Machine-learning estimates, not calculations

## Al2O3 (C2/m), Cu_int carrying total charge 0, θ-phase
estimated HSE06 results
migration barrier: 0.14 eV

## zinc-blende GaP, C_P-Mg_Ga pair
ML-HSE06 results
remark: shallow levels aren't counted
transition level above valence band (-1/-2): 0.42 eV

## α-quartz SiO2 (P3221), phosphorus atom occupying an oxygen site next to a sodium atom at an interstitial site
ML-predicted HSE06 results
remark: shallow levels aren't counted
ε(+2/+1) above the valence band maximum: 1.65 eV

## β-Ga2O3, complex of a single Y atom replacing Ga and the V_O defect at nearest-neighbour separation
ML-HSE06 results
binding energy (positive if they attract) (between neutral defects): -0.02 eV

## zircon-type HfSiO4, Mg at a Hf site beside substitutional B on the Hf sublattice
ML-HSE06 results
binding energy for B_Hf(-2) + Mg_Hf(-2) → B_Hf–Mg_Hf(-4): -1.04 eV

## TiO2 (I41/amd), interstitial As diffusion, anatase, charge +3
ML-r2SCAN results
migration barrier: 1.52 eV

## 4H-SiC, one B atom in place of a host C atom immediately neighbouring Pd occupying one C site
ML-HSE06 results
remark: shallow levels aren't counted
transition level above valence band (-1/-2): 2.5 eV

## 2H-WSe2 (P63/mmc), nearest-neighbor pair of substitutional molybdenum on the tungsten sublattice and a Hf_W substitution
ML-HSE06 results
binding energy (positive if they attract) (between neutral defects): -0.05 eV

## sinoite (Si2N2O), As occupying one O site with Cd occupying one Si site as its nearest neighbour
ML-HSE06 results
remark: shallow levels aren't counted
transition level above valence band (0/-1): 2.37 eV

## diamond (C), nearest-neighbor pair of a nickel atom at an interstitial site and a silicon atom occupying a carbon site
surrogate HSE06 results
binding energy (positive if they attract) (Si_C(0) + Ni_i(+1) → Si_C–Ni_i(+1)): 0.16 eV

## HfZrO4 (Pc), first-neighbour pair formed by an extra F atom between lattice sites and interstitial Mn, an ordered alloy
ML-predicted HSE06 results
remark: shallow levels aren't counted
+2/+1 ionization level above the VBM: 2.31 eV

## wurtzite AlN, As_N-Sn_Al complex
estimated HSE06 results
binding energy of the neutral pair: 0.58 eV